Within ML-r2SCAN+rVV10, amorphous (ZrO2)0.718(P2O5)0.282 (remark: a learned potential made the glass) is found to have an E of 83 GPa.
The (201) surface of Mg4Nb2O9 (P21/c) (from the bulk band edges) was studied in ML-r2SCAN, where its VBM depth below vacuum equals 7.45 eV.
A substitutional Ga impurity at the Sn site (Ga_Sn) in HfSnS3 (Pnma) (under the most favorable growth conditions for the defect) was studied in ML-r2SCAN+rVV10 with HSE06 band edges (remark: further charges may be stable), where its formation energy (EF = Eg/2) equals 1.17 eV.
Ti with H in solid solution (500 K) was studied in ML-r2SCAN, where its grain boundary segregation free energy equals 0.01 eV.
Within ML-r2SCAN, Mo4BeC2 (Cmcm) is found to have an elastic shear modulus of 142 GPa.
Mg2SnF8 (C2/m) was studied in ML-r2SCAN+U, where its formation energy equals -3.30 eV/atom.
KRbBiSbF12 (R-3) was studied in ML-r2SCAN, where its formation energy equals -2.52 eV/atom.
Within ML-r2SCAN+rVV10, amorphous Si21Sb20Te59 (remark: a learned potential made the glass) is found to have an E of 18.7 GPa.
Within ML-r2SCAN with HSE06 band edges, an O vacancy (V_O) in Sr8Ca7CrO16 (P-1) (under the most favorable growth conditions for the defect) (remark: further charges may be stable) is found to have a formation energy (EF = Eg/2) of 2.01 eV.
A (001)-oriented surface of Co4AuGa5 (P4/mmm) was studied in ML-r2SCAN, where its γ_surf equals 0.96 J/m².
Within an ML model of a dielectric-dependent hybrid with spin–orbit coupling, LaYO3/BiIn0.5Y0.5O3 on SrZr0.75Sn0.25O3(001) (remark: this method failed a lab check) is found to have a conduction band offset ΔEc (positive if lower in LaYO3) of -2.37 eV.
an Al0.8125Ga0.1875As0.375Sb0.625/AlAs1−xSbx (x = 0.8125) heterostructure, coherently strained to (001)-oriented GaSb was studied in ML-HSE06 with spin–orbit coupling (remark: this method failed a lab check), where its valence band offset ΔEv (positive if lower in AlAs0.1875Sb0.8125) equals 0.06 eV.